Surrogate-model predictions

compound; space group; case; functional; remark; result
m-HfO2; -; nitrogen–lithium defect pair (N_i–Li_i); estimated HSE06; shallow levels aren't counted; transition level below conduction band (+3/+2) 3.9 eV
hexagonal La2O3; P-3m1, No. 164; nickel–aluminum defect pair (Ni_i–Al_La); estimated HSE06; shallow levels aren't counted; transition level below conduction band (+1/0) 2.35 eV
bixbyite In2O3; Ia-3, No. 206; zinc–calcium defect pair (Zn_In–Ca_In); ML-predicted HSE06; shallow levels aren't counted; transition level below conduction band (0/-1) 1.25 eV
cubic CdTe; -; fluorine–beryllium defect pair (F_Te–Be_Cd); ML-estimated HSE06; shallow levels aren't counted; transition level below conduction band (+1/-1) 0.05 eV
rutile SnO2; -; vacancy–sulfur defect pair (V_Sn–S_O); estimated HSE06; shallow levels aren't counted; transition level below conduction band (+5/+4) 1.81 eV
α-Al2O3; R-3c, No. 167; lithium–indium defect pair (Li_Al–In_Al); estimated HSE06; shallow levels aren't counted; transition level below conduction band (+1/0) 7.36 eV
C; Fd-3m; interstitial Mn next to interstitial O; ML-HSE06; shallow levels aren't counted; transition level below conduction band (0/-1) 1.75 eV
zincblende GaP; -; vanadium interstitial complexed with a beryllium dopant on a gallium site; ML-HSE06; shallow levels aren't counted; transition level below conduction band (0/-1) 0.11 eV
diamond-cubic Ge; Fd-3m, No. 227; nickel–boron defect pair (Ni_i–B_Ge); surrogate HSE06; shallow levels aren't counted; transition level below conduction band (0/-1) 0.63 eV
α-quartz GeO2; P3_121, No. 152; tungsten–sulfur defect pair (W_Ge–S_O); estimated HSE06; shallow levels aren't counted; transition level below conduction band (+2/+1) 2.74 eV
4H-SiC; P6_3mc, No. 186; potassium–sulfur defect pair (K_i–S_Si); ML-HSE06; shallow levels aren't counted; transition level below conduction band (+3/+2) 2 eV
β-Ga2O3; C2/m, No. 12; titanium–molybdenum defect pair (Ti_Ga–Mo_Ga); estimated HSE06; shallow levels aren't counted; transition level below conduction band (+3/+2) 2.49 eV